Surrogate-model predictions

baddeleyite (ZrO2), carbon at an oxygen site next to interstitial oxygen by ML-predicted HSE06 → association energy for C_O(+4) + O_i(0) → C_O–O_i(+4) 4.41 eV
zinc-blende GaAs (space group F-43m), one Co atom in an interstitial position next to a single Ta atom replacing Ga by ML-predicted HSE06 → fixed-charge binding energy for Ta_Ga(+2) + Co_i(+1) → Ta_Ga–Co_i(+3) -0.6 eV